Formula; Space group; Method; Remark; Predicted band-gap energy [eV]
Sr3AlSb3; Pnma; ML-HSE06; -; 0.84
Se13H18Mo4O2; P-1; ML-HSE06; -; 1.63
La2Ge8As12Pb3O53; I-42m; an ML model of an optimally tuned hybrid with spin-orbit coupling; -; 5.28
Na14Tl9V3CrBr32; R-3m; ML-HSE06; -; 2.59
Na2Cr2N12O12·2H2O; P21/c; ML-HSE06; -; 4.21
ScPS4; C2/c; ML-HSE06; -; 2.71
BaAl9Bi2Sb7Te; R3m; ML-HSE06; -; 1.06
Sr(BF4)2; C2/m; ML-HSE06; -; 10.32
RbCs3Tl4Cl8; R-3m; ML-HSE06; -; 4.54
Y2MnPdO6; P21/c; ML-HSE06; -; 1.87
Ca2(SiN2)I2; P4/nmm; ML-HSE06; -; 3.67
MnZn3O4; Cm; ML-DD-r2SCANH with spin-orbit coupling; -; 2.57
PrAgCdF6; P42nm; ML-HSE06; 4f levels left out; 4.20
Co2MnO5(ONa); P1; ML-HSE06; -; 1.82
BaSrSi2Ge2S10; Fd-3m; ML-HSE06; -; 3.07
K3LiTi2O6; C2/m; ML-HSE06; -; 4.84
La3Y2Sb3; P42/mcm; ML-HSE06; -; 0.00
Zn2VIO7; Pc; ML-DD-RSH-CAM with spin-orbit coupling; -; 5.46
Ca2Al3Cu6Ag2F25; P2/m; ML-HSE06; -; 0.04
Ba2ThPoO6; R-3; ML-HSE06; -; 3.74
Bi2RuO7; Cmcm; ML-HSE06; -; 0.00
K2MnO3; Cmce; ML-HSE06; -; 2.89
NaSi3P3; Im-3; ML-HSE06; -; 1.78
LaTiO3; Pm-3m; ML-HSE06; -; 0.00
CaSr3Sb4Se8F4; P1; ML-DD-r2SCANH with spin-orbit coupling; -; 1.21
Zr2Ga9Rh6Au2; P4/mmm; ML-HSEsol; -; 0.00
SmAlSF4; P-42m; ML-HSE06; 4f levels left out; 3.83
ZnC3; P-1; ML-HSE06; -; 0.00
K2PtF6; P-3m1; ML-evGW0; -; 7.52
Y6GaSe4; Cmcm; ML-HSE06; -; 0.00
Ag2SnTeSe2; Cmc21; ML-HSE06; -; 0.73
Be4Ta2O9; P-3c1; ML-GW (G0W0@r2SCAN); -; 6.45